Predictions of a model fitted to DFT for materials that may not exist (not first-principles results)

the Ba₀.₅Pb₀.₅Zr₀.₅Ti₀.₅O₃/LaGa₀.₂₅Sc₀.₇₅O₃ heterojunction on a (001) GdScO₃ substrate was studied in an ML model of a dielectric-dependent hybrid + spin-orbit coupling (remark: this method failed a lab check), where its valence band offset Ev(first layer) − Ev(second layer) equals 0.66 eV.
amorphous Ge21Te79 was studied in an ML model of a learned potential, where its ρ_mass equals 5.38 g cm⁻³.